Machine-learning estimates for known or invented materials:

TiCoS2 in Cmcm, no. 63
functional: ML-DFT (r2SCAN)
estimated bandgap: 0.00 eV

AsPCNF12 in P63/mmc
functional: ML-r2SCAN+rVV10
estimated bandgap: 4.38 eV

Sc2Ir2Cu in Immm
functional: ML-DFT (r2SCAN)
estimated bandgap: 0.00 eV

SrGe4O9 in P321, no. 150
functional: ML-DFT (r2SCAN)
estimated bandgap: 4.01 eV

Ba2FeNb2O8 in C2/c
functional: ML-r2SCAN+U
estimated bandgap: 2.29 eV

Mg2Au9Ni3 in C222
functional: ML-DFT (r2SCAN)
estimated bandgap: 0.00 eV

Cs8Pb3Sn2S4 in P1
functional: ML-r2SCAN+rVV10
estimated bandgap: 1.07 eV

La2AgPb in Fm-3m, no. 225
functional: ML-r2SCAN+rVV10
estimated bandgap: 0.00 eV